Learned estimates of DFT results for materials that may not exist (not first-principles results)

Fm-3m Rh(111) on P63/mmc CuScO2(11-20); ML-r²SCAN+rVV10 with HSE06 band edges (remark: this method failed a lab check); hole barrier height: 1.44 eV
CeVO3 (P21/c); ML-r²SCAN+U and PBEsol+U; electronic polarizability α_e: 9.1 Å³ per formula unit
monoclinic Fe2S3Ir2 (C2/m); ML-r2SCAN; ħω_p (max): 2.13 eV
hexagonal Y3N2S (P6_3/mmc); ML-r2SCAN; resistivity–mean free path product (ρλ): 27.2 ×10⁻¹⁶ Ω m²
rhombohedral cadmium chloride (0001)/orthorhombic indium phosphate (011) interface, fit 2; ML-r²SCAN+rVV10; smallest cross-interface atomic separation: 2.88 Å
orthorhombic AgSn3Ir4 (Cmmm); ML-r²SCAN+rVV10; cohesive energy E_c: 5.48 eV atom⁻¹
orthorhombic Ca4Ga3Si (Pmm2); ML-r2SCAN; ⟨ε_2^inter⟩ (800–2500 nm): 14.1
tetragonal Sr2S3AgAl4 (P-4m2); ML-r2SCAN; imaginary part of the interband dielectric function at 0.75 eV: 23.5
BaCa2Zn6 (P6/mmm); ML-r2SCAN; reflectivity at 633 nm: 74.9 %
cubic MgZnPtAl (F-43m); ML-r2SCAN; perceptual lightness L*: 77.6
orthorhombic Fr2Li2RhF13 (Fmm2); ML-HSE06; optical refractive index: 1.594
tetragonal LiPt4Al3 (I4/mmm); ML-r2SCAN; density of states at the Fermi level: 0.205 per eV per atom